ML estimates for materials that may not exist

Crystal  Symmetry  System  Theory  Remark  Result
NaPdSi  Cmcm  -  ML-r2SCAN+rVV10  -  energy of formation -0.36 eV per atom
Mn<sub>9</sub>As<sub>2</sub>Se<sub>6</sub>  Pmm2  -  ML-r2SCAN+rVV10  -  mean lattice thermal conductivity with one isotope of each element at 300 K by the Boltzmann equation in r2SCAN 1.93 W/(m K)
Pb(001) coating on thortveitite-structured Sc<sub>2</sub>Si<sub>2</sub>O<sub>7</sub>(110)  -  -  ML-r2SCAN+rVV10 with HSE06 band edges  -  electron barrier 1.75 eV
Os(0001) coating on TiO<sub>2</sub>(001) (brookite type)  -  -  ML-r2SCAN+rVV10 with HSE06 band edges  -  electron barrier 0.83 eV
amorphous Si4Se96  -  -  ML-r2SCAN with HSE06's shift  a learned potential made the glass; this method failed a lab check  predicted Tauc gap 1.50 eV
CaH<sub>27</sub>C<sub>33</sub>N<sub>3</sub>O<sub>16</sub>  Cmcm  -  ML-r2SCAN+rVV10  without LO-TO splitting  top optical phonon 3539 cm⁻¹
ZnSiSe<sub>3</sub>  P2<sub>1</sub>/m  -  ML-r2SCAN+rVV10  -  hole mass 0.81 m_e
Ge0.875Sn0.125/ZnSe on As(001)  -  -  ML-HSE06 + spin-orbit coupling  this method failed a lab check  electron barrier from the first layer into the second 0.20 eV
InGaSb (In fraction 0.4375)/In<sub>0.4375</sub>Al<sub>0.5625</sub>As<sub>0.75</sub>Sb<sub>0.25</sub> heterostructure (substrate: In<sub>0.25</sub>Al<sub>0.75</sub>Sb(001))  -  -  ML-HSE06 + spin-orbit coupling  this method failed a lab check  electron barrier from the first layer into the second -0.01 eV
PbZrO<sub>3</sub>/Ba<sub>0.5</sub>Sr<sub>0.5</sub>Zr<sub>0.25</sub>Sn<sub>0.75</sub>O<sub>3</sub> heterostructure (substrate: SrTiO<sub>3</sub>(001))  -  -  an ML model of a dielectric-dependent hybrid + spin-orbit coupling  this method failed a lab check  electron barrier from the first layer into the second 0.65 eV
platinum(IV) oxide  P4<sub>2</sub>/mnm  (110)-oriented surface  ML-RPBE  -  adsorption energy of S by RPBE 0.01 eV
Nb12Ag3BiO33  C2  -  ML-DFT-r2SCAN  -  static permittivity 77
BaLi<sub>5</sub>Ga<sub>3</sub>  P4/mmm  neutral Ga vacancy defect, Ga-rich regime  ML-DFT-r2SCAN  -  defect formation energy 1.27 eV
Sr7P4O17  R-3m  (01-12) surface  ML-DFT-r2SCAN  -  ionization potential 5.15 eV
Fm-3m KH(110) on Pmmn RuB2(100), fit 4  -  -  ML-r2SCAN+rVV10  this method failed a lab check  work of separation 1.53 J/m²
body-centered cubic Ta(100) deposited on β-Ta<sub>2</sub>N(0001)  -  -  ML-r2SCAN+rVV10  this method failed a lab check  work of separation 5.30 J/m²
HgZnSe (Hg fraction 0.125)/InAlAs (In fraction 0.25) heterostructure (substrate: GaAs(001))  -  -  ML-HSE06 + spin-orbit coupling  this method failed a lab check  electron barrier from the first layer into the second 0.42 eV
LaScO<sub>3</sub>/LaAl<sub>0.25</sub>Sc<sub>0.75</sub>O<sub>3</sub> heterostructure (substrate: AgTaO<sub>3</sub>(001))  -  -  an ML model of a dielectric-dependent hybrid + spin-orbit coupling  this method failed a lab check  electron barrier from the first layer into the second 0.08 eV
Rb<sub>2</sub>SrZn<sub>2</sub>H<sub>8</sub>  R-3m  -  ML-DFT-r2SCAN  -  predicted band gap 4.31 eV
GaAs/AlAs0.3125Sb0.6875 on AlAs0.9375P0.0625(001)  -  -  ML-HSE06 + spin-orbit coupling  this method failed a lab check  hole barrier from the first layer into the second -0.44 eV
La<sub>4</sub>C<sub>2</sub>Br<sub>5</sub>  Immm  -  ML-DFT-HSE06  -  predicted band gap 0.00 eV
Na<sub>9</sub>AsSe<sub>3</sub>  Pm-3m  -  ML-DFT-r2SCAN  -  shear modulus 16.2 GPa
hexagonal MnTe(10-10)/PbFCl-type LaSF(001) heterointerface  -  -  ML-r2SCAN+rVV10 with HSE06 band edges  -  valence offset (film less substrate) 1.71 eV
MgZn<sub>2</sub>Sn<sub>3</sub>Ge<sub>6</sub>N<sub>12</sub>  Cc  -  ML-DD-RSH-CAM with spin-orbit coupling  -  predicted band gap 2.44 eV